Estimates for ideal, clean interfaces

ML-estimated r2SCAN+rVV10 predicts that a monoclinic MoO2(100)/CoAl(110) junction has a W_sep of 2.2 J m⁻².
ML-estimated r2SCAN+rVV10 gives a MoB2(10-11)/TiC(100) junction a W_sep of 4.2 J m⁻².
ML-estimated r2SCAN+rVV10 predicts that Fm-3m PbS(100) on P63/mmc YCuO2(11-20) has a W_sep of 1 J m⁻².
ML-estimated r2SCAN+rVV10 predicts that Pb(001) in contact with Ni2Si(100) (remark: this method has passed no lab check, and failed one on pairs that react) has a W_sep of 1.9 J m⁻².